Read every value below as a machine-learned estimate of what the stated method would give, not as a calculation or measurement. Some random noise has been added.

In this work, the relaxed adhesion energy (work per area to split the interface, minimized over which surface keeps the impurity) for K(110) deposited over 9.8 F atoms per square nanometre on rock salt-type TaN(110) (remark: not checked against measurements) at the estimated r2SCAN level is 1.0 J/m2.
Using estimated r2SCAN+rVV10, we find that the work of separation (relaxed, with the impurity staying on whichever surface gives the lower energy) for Pd(001) on TiO2(110) (rutile structure) with C impurities at 1.0e15 cm⁻² between them (remark: this method failed a lab check: a work of adhesion's change between two substrates) is 0.91 J/m².
The estimated HSE06 association energy (energy released on pairing, with all species neutral) for a defect pair in rock-salt MgO with the V_Mg defect next to one Nb atom in place of a host Mg atom is 5.9 eV.
Going by estimated HSE06, the trap binding energy (last interstitial only, all species neutral, positive if trapped) for an interstitial F atom added to the dopant-decorated vacancy Te4V in germanium should be 1.4 eV.
The estimated r2SCAN+rVV10 functional places the work of separation for Au(001)/MoO2(010) (tugarinovite structure) with 9.9 atoms of Mg per square nanometre between film and substrate (remark: this method has passed no lab check, and failed one on pairs that react) at 2.3 J/m2.
The estimated r2SCAN+rVV10 result for the relaxed separation energy per unit area of Ni(111)/TaN-ended TaN(11-21) (ε-TaN structure) with O at an areal density of 6.7 nm^-2 between film and substrate (remark: this method has passed no lab check, and failed one on pairs that react) is 1.49 J/m².
Question: For Ba on the Si sublattice with a single Nb atom replacing Si as its nearest neighbour in silicon, what is the pair binding energy (neutral charge states, negative if unbound) in estimated HSE06? Answer: 3.3 eV.
Next is an added S atom on top of the layer as a nearest neighbour of an empty Te lattice site in monolayer MoTe2, where estimated HSE06 puts the pair dissociation energy (energy needed to split the neutral pair into isolated neutral defects) at 3.9 eV.
For a system consisting of an extra Ni atom between lattice sites at the interface between Ti2Ga3 and Si(111) (remark: an idealized interface), the estimated r2SCAN bulk-to-interface transfer energy (dopant energy at the best interface site minus that in the semiconductor) is about -1.53 eV.
In the estimated r2SCAN description of the Na interstitial at the boundary between Si(111) and a film of NbGe2 (remark: an idealized interface), the energy of segregation (dopant at the optimal interface site minus dopant in the semiconductor) is -1.8 eV.
For Mn at an interstitial site at the interface that Si(111) forms with Pd5B2 (relaxed from COD 1525620) (remark: an idealized interface), the estimated r2SCAN interfacial segregation energy is about -1.6 eV.
